Surrogate-model predictions

monoclinic Pt₅Se₄(001)/cubic RbCaF₃(110) junction; surrogate r2SCAN+rVV10 (remark: this method failed a lab check: work of separation); work of separation 0.6 J/m²